Predictions of a model fitted to DFT for known or invented materials (not simulated directly).

α-MoB-type WB (112)/Pd (001) interface by ML-r2SCAN+rVV10 (remark: this method failed a lab check) → work of separation 4.28 J/m²
La-terminated X1 oxyorthosilicate-type La2SiO5 (010)/Ru (0001) interface by ML-r2SCAN+rVV10 (remark: this method failed a lab check) → work of separation 1.18 J/m²
MnP-type NiGe (011)/V (110) interface by ML-r2SCAN+rVV10 (remark: this method failed a lab check) → work of separation 3.69 J/m²
γ-LiAlO2-type LiAlO2 (100)/Sr (111) interface by ML-r2SCAN+rVV10 (remark: this method failed a lab check) → work of separation 0.47 J/m²
molybdite-type MoO3 (100)/TiN (001) interface by ML-r2SCAN+rVV10 (remark: this method failed a lab check) → work of separation 1.51 J/m²
SiO2 (001) (α-cristobalite type)/Os (0001) interface by ML-r2SCAN+rVV10 (remark: this method failed a lab check) → work of separation 2.26 J/m²
SiO2 (101) (α-cristobalite type)/CuZn (110) interface by ML-r2SCAN+rVV10 (remark: this method failed a lab check) → work of separation 0.25 J/m²
TiSi2 (010) (C49 type)/Co (0001) interface by ML-r2SCAN+rVV10 (remark: this method failed a lab check) → work of separation 3.81 J/m²
Sr-terminated orthorhombic perovskite-type SrHfO3 (010)/Ta (110) interface by ML-r2SCAN+rVV10 (remark: this method failed a lab check) → work of separation 1.35 J/m²
δ-MoN-type MoN (10−11)/NiAl (110) interface by ML-r2SCAN+rVV10 (remark: this method failed a lab check) → work of separation 3.02 J/m²
ruthenium diboride-type RuB2 (210)/Fe (110) interface by ML-r2SCAN+rVV10 (remark: this method failed a lab check) → work of separation 4.14 J/m²
orthorhombic perovskite-type CaSnO3 (001)/CuZn (110) interface by ML-r2SCAN+rVV10 (remark: this method failed a lab check) → work of separation 1.43 J/m²